Properties predicted by machine learning (not calculations).

According to ML-r2SCAN+rVV10, monoclinic GaSmAg2Te2O2 (space group C2) has a longitudinal sound speed of 3.8 km/s.
According to ML-r²SCAN, orthorhombic AlRh2Si (space group Cmcm) has an interband ε2 (2 eV) of 12.
According to ML-r²SCAN, Si4TaPt2Al (space group R-3m) has a highest plasma frequency of 4.3 eV.
At the ML-r²SCAN level, rhombohedral PtTi2C (space group R-3m) shows an interband ε2 (1 eV) of 35.
At the ML-r²SCAN level, Zr12CoSi4Rh (space group P-62m) shows an absorption of a small sphere in water (700 to 1350 nm) of 4.8 μm²/μm³.
According to ML-r2SCAN+rVV10, P63/mmc Mg(0001) on P63/mmc Ru(10-11), fit 3 has a contact potential of -1.2 eV.
At the ML-r²SCAN level, orthorhombic Zn3BiMg6 (space group Pnnm) shows a daylight through a 10 nm film of 16 %.
According to ML-r2SCAN+rVV10, against HSE06's band edges, Si substituting for Se in tetragonal Bi2OSe2 (space group P4/nmm) has a defect's deepest level, from the nearer band edge of 0.31 eV.
According to ML-r²SCAN, monoclinic Y4C3O (space group C2/m) has a permittivity at 633 nm (ε1) of 4.
At the ML-r2SCAN+U+rVV10 level, trigonal Fe2Pu2KCl10 (space group P-31m) shows an electron mass (along c) of 21 m_e.
According to ML-r²SCAN, HfNbBi2 (space group P4/nmm) has a cohesive energy of 4.5 eV/atom.
According to ML-r²SCAN, orthorhombic BiHf3Ta12 (space group Pmmm) has a rms Fermi velocity of 2.4 ×10⁵ m/s.